non-crystalline Ag₅Ge₁₈Te₆₃Se₁₄ (at.%)
functional: ML-r²SCAN+rVV10
remark: a learned potential made the glass
dens.: 5.55 g/cm³

non-crystalline (Al₂O₃)₀.₄₁₈(SiO₂)₀.₃₅₅(HfO₂)₀.₂₂₇
functional: ML-r²SCAN+rVV10
remark: a learned potential made the glass
dens.: 4.12 g/cm³

a-Ni₄₇Ca₃₃Ga₁₀W₁₀ (at.%)
functional: ML-r2SCAN
remark: a learned potential made the glass
dens.: 5.60 g/cm³

non-crystalline Si₀.₅₅Al₀.₂₉Hf₀.₁₆O₀.₇₄₂N₀.₇₄₂
functional: ML-r²SCAN+rVV10
remark: a learned potential made the glass
dens.: 4.21 g/cm³